Compound, Space group, Case, Method, Diffusion energy barrier [eV]
Al3 Ta1, #139, "interstitial Al (Alᵢ) diffusion, path: the easiest", ML-r2SCAN on a learned potential's paths, 1.0